Wherever a method is named below, the value is a machine-learned estimate of what it would give, not a calculation or measurement. Some random noise has been added.

For Mg on a host lattice site at the interface of Si(001) with an overlayer of NbS (remark: an idealized interface), we find the ML-r2SCAN interface segregation energy to be -4.23 eV.
Q: What is the ML-HSE06 neutral-pair binding energy for an interstitial Cr atom immediately neighbouring Br substituting for Si in SiGe (F-43m)? A: 1.5 eV.
Evaluating the binding energy for a pair of adjacent defects in Ge (Fd-3m) comprising the Cu_i defect and substitutional Na on the Ge site (remark: all defects neutral) with ML-HSE06 gives 1.8 eV.
The ML-r2SCAN data give the interface segregation energy (referenced to the dopant inside the semiconductor, negative if the best interface site attracts it) for the Bi-on-Si substitution placed at the V-on-SiGe(110) interface (remark: an idealized interface) as -0.96 eV.
If you need the relaxed film-substrate work of separation for In(101)/La2SiO5(-101) (X1 oxyorthosilicate structure) with a sheet density of 1.2e15 Al atoms per cm² between film and substrate (remark: this method failed a lab check: a work of adhesion's change between two substrates), ML-r2SCAN+rVV10 gives about 0.99 J/m².
In ML-r2SCAN, the segregation energy (dopant energy at the best interface site minus that inside the semiconductor) associated with the Mo/Si(001) interface with S substituting for Si (remark: an idealized interface) is about -2.08 eV.
For the 1NN complex of one N atom in an interstitial position with one Co atom in an interstitial position in zinc-blende CdTe, the binding energy (drop in energy from two distant neutral defects to one neutral pair) at the ML-HSE06 level of theory is 2.9 eV.
Note that the ML-HSE06 neutral complex binding energy for Bi substituting for Al and an interstitial Al atom in adjacent positions in the zinc-blende AlAs lattice is 0.47 eV.
Checked the ML-r2SCAN work of separation after relaxation for Tl(0001) on MgB2(10-11) (aluminium diboride structure) with 1.38 ML of F trapped beneath the film (remark: not checked against measurements) and got 0.2 J/m2.
The ML-r2SCAN value of the interfacial segregation energy (energy at the preferred interface site, taking the semiconductor interior as zero) for the amorphous Zr0.7La0.3O1.85/Si(001) heterointerface hosting the Na_i defect (remark: an idealized interface; a learned potential made the glass) is -3.2 eV.
